Values estimated by a neural network for possibly hypothetical materials

Within ML-r²SCAN, orthorhombic Ti2MnIr2AuGa2 (Pmm2, #25) is found to have a bulk modulus of 178 GPa.
F-43m ZnSe(110) on I41/a BaMoO4(001), fit 2 was studied in ML-r²SCAN+rVV10 (remark: this method failed a lab check), where its W_sep equals 0.5 J/m2.
Pnma BaCu2S2(001) on P4/mmm TiAlN2(001) [rock salt (100)] was studied in ML-r²SCAN+rVV10 (remark: this method failed a lab check), where its W_sep equals 2.1 J/m2.
Within ML-r²SCAN+rVV10, a (100) slab of tetragonal Sr3WN4 (strontium tungsten nitride) (P-421c, #114) is found to have an E_surf of 1.1 J/m2.